Surrogate-model predictions

estimated r2SCAN+rVV10 run on Si2CN4(100) (Aea2) covered by Nb5Si3(100) (I4/mcm) (remark: this method failed a lab check: work of separation) finished: work of separation per unit area = 2.3 J/m^2
estimated r2SCAN+rVV10 run on FeAl6(100) (Cmcm) covered by HoHg(110) (Pm-3m) finished: work of separation per unit area = 2.4 J/m^2
estimated r2SCAN+rVV10 run on SbI3(0001) (R-3) covered by K2Se3(110) (Cmc2_1) finished: work of separation per unit area = 0.2 J/m^2
estimated r2SCAN+rVV10 run on Ba2PdF6(100) (Cmce) covered by LaRh(001) (Cmcm) (remark: this method failed a lab check: work of separation) finished: work of separation per unit area = 1.5 J/m^2
estimated r2SCAN+rVV10 run on Pd3Sn(110) (Pm-3m) covered by Zr3Te(110) (I-4) finished: work of separation per unit area = 4.6 J/m^2
estimated r2SCAN+rVV10 run on KF(100) (Fm-3m) covered by LuRh2(110) (Fd-3m) (remark: this method failed a lab check: work of separation) finished: work of separation per unit area = 0.8 J/m^2
estimated r2SCAN+rVV10 run on K(110)/B-type pentoxide-structured Nb2O5(100) (remark: this method failed a lab check: a work of adhesion's change between two substrates) finished: interface separation energy = 1.2 J/m^2
estimated r2SCAN+rVV10 run on Fm-3m Pd(100) on P-43n Ag3PO4(100) (remark: this method failed a lab check: work of separation) finished: work of separation per unit area = 1.9 J/m^2
estimated r2SCAN+rVV10 run on ZrTe(11-20) (P-6m2) covered by TaSi2(10-11) (P6_422) finished: work of separation per unit area = 2.1 J/m^2
estimated r2SCAN+rVV10 run on ZrRu(100) (Pm-3m) covered by VIr3(111) (Pm-3m) finished: work of separation per unit area = 4.9 J/m^2
estimated r2SCAN+rVV10 run on Lu(10-11) (P6_3/mmc) covered by FeAl3Si2(110) (Pbcn) finished: work of separation per unit area = 3 J/m^2
estimated r2SCAN+rVV10 run on MgSb2O6(001) (P4_2/mnm) covered by Pt(111) (Fm-3m) (remark: this method failed a lab check: work of separation) finished: work of separation per unit area = 2.2 J/m^2